GdZnPO [R-3m] | ML-DFT (r2SCAN) | volumetric mass density 6.70 g/cm^3
V2Ni2EuO8 [R-3, no. 148] | ML-r²SCAN+U | energy by which FM order is favored over the best competing order 0 meV per magnetic atom
SnCrSrGe2 [I-4m2, no. 119] | ML-DFT (r2SCAN) | solar absorptance of an opaque sample 49.8 %
PdAlScGe [F-43m] | ML-DFT (r2SCAN) | interband contribution to ε2 at 3 eV 15.1
Ta3Ba2CsO10 [P-3m1, no. 164] | ML-DFT (r2SCAN) | r²SCAN bandgap excluding SOC 2.86 eV
Ga3ScN4 [Cm, no. 8], interstitial hydrogen | ML-r²SCAN, against HSE06's band edges | depth of the deepest CTL from the closest band edge 0.56 eV
IrFeLaSi2 [I-4m2, no. 119] | ML-DFT (r2SCAN) | density of electronic states at εF 0.502 per eV per atom
Mg2Co3Si [R-3m] | ML-DFT (r2SCAN) | electrical resistivity times electron mean free path (ρ·λ) for transport along the best axis 14.5 ×10⁻¹⁶ Ω m²
MoNb14Ta [P4/mmm, no. 123] | ML-DFT (r2SCAN) | absolute spin polarisation at the Fermi level 7.6 %
InAu3Sr2 [Fmmm, no. 69] | ML-DFT (r2SCAN) | interband contribution to ε2 at 5 eV 5.02
TaNpBa2O6 [C2/m, no. 12] | ML-r²SCAN shifted to the HSE06 gap | zero-frequency electronic birefringence Δn(0) 0.080
VPO4 [Cmcm, no. 63] | ML-r²SCAN+U | Poisson's coefficient ν 0.247